Predictions of a model fitted to DFT for known or invented materials:

* In0.25Ga0.75P/Al0.8125Ga0.1875As heterojunction, coherently strained to (001)-oriented GaAs: ML-HSE06 with spin–orbit coupling (remark: this method failed a lab check) conduction band offset of the second layer with respect to the first layer 0.0 eV
* In0.5Ga0.5As0.5P0.5/GaAs0.5625P0.4375 heterojunction, coherently strained to (001)-oriented GaAs: ML-HSE06 with spin–orbit coupling (remark: this method failed a lab check) conduction band offset of the second layer with respect to the first layer 0.3 eV